Surrogate-model predictions

According to ML-HSE06 hybrid DFT, Fe on Hf's site next to Y on Hf's site in monoclinic HfO2 (P21/c) has a binding energy (positive if they attract) (Fermi level at mid-gap) of -0.1 eV. According to ML-predicted HSE06 hybrid DFT, Ag on Si's site next to Na on C's site in 4H-SiC (P63mc) has a binding energy (positive if they attract) (Ag_Si(0) + Na_C(+1) → Ag_Si–Na_C(+1)) of 3.55 eV. At the ML-predicted HSE06 hybrid DFT level, the Zn$_\text{Ga}$-Ge$_\text{Ga}$ associate in β-Ga$_{2}$O$_{3}$ shows a binding energy (positive if they attract) (Fermi level at mid-gap) of 0.52 eV.